Estimates for ideal, clean interfaces

Si3N4 (10-10) [P63/m]/K2Te (111) [Fm-3m] / estimated r²SCAN+rVV10 / work of separation: 1.26 J/m²
TbMg (110) [Pm-3m]/SiTe2 (0001) [P-3m1] / estimated r²SCAN+rVV10 / work of separation: 2.09 J/m²
Nb3Al2C (100) [P4132]/Rb2PtCl6 (100) [Fm-3m] / estimated r²SCAN+rVV10 (remark: this method failed a lab check: work of separation) / work of separation: 0.76 J/m²
Pm-3m HoTl(110) on C2/m Pt3Si(11-1) / estimated r²SCAN+rVV10 / work of separation: 3.4 J/m²
ZrS (001) [P4/nmm]/Ca2Nb2O7 (110) [Fd-3m] / estimated r²SCAN+rVV10 (remark: this method failed a lab check: work of separation) / work of separation: 0.83 J/m²
Fd-3m ZnAl2S4(110) on Fd-3m C(110) / estimated r²SCAN+rVV10 / work of separation: 1.17 J/m²
CaGa2As2 (10-14) [R-3m]/HfZrO4 (001) [P21] [ferroelectric hafnia (100)] / estimated r²SCAN+rVV10 / work of separation: 0.85 J/m²
CoSi (100) [P213]/BaHCl (001) [P4/nmm] / estimated r²SCAN+rVV10 (remark: this method failed a lab check: work of separation) / work of separation: 0.77 J/m²
Ru (10-10) [P63/mmc]/CaAgAs (10-10) [P-62m] / estimated r²SCAN+rVV10 (remark: this method failed a lab check: work of separation) / work of separation: 3.1 J/m²
In (001) [I4/mmm]/TbZn (110) [Pm-3m] / estimated r²SCAN+rVV10 / work of separation: 1.78 J/m²
Pd2B (010) [Pnnm]/Ni3Si (100) [Pm-3m] / estimated r²SCAN+rVV10 / work of separation: 3.87 J/m²
TbAs (100) [Fm-3m]/YCuO2 (11-20) [P63/mmc] / estimated r²SCAN+rVV10 (remark: this method failed a lab check: work of separation) / work of separation: 1.2 J/m²